Estimates, from a fitted model

# ML-estimated band gap E_g [eV]; ML-estimated heat conductivity [W/(m K)]
Ga0.99Sc0.01TaO4 | 4.64, 4.10
ordered Rb0.5K0.5AsSe4 | 1.91, 0.70
Cs3Al2Br9 | 5.50, 0.413
Zr0.06Si0.94O2 | 7.34, 5.3
HfH4 (P2/c) | 2.69, 11.8
CaNa2SnO4 | 4.48, 5.6
SrZn0.85Cu0.15NiP2O8 (P-1) | 3.41, 2.39
Y3NaSnS7 | 2.41, 1.16